A fitted model's guesses for materials that may not exist.

Y3CoCu [C2/m]; ML-DFT (r2SCAN); color coordinate L* 78.8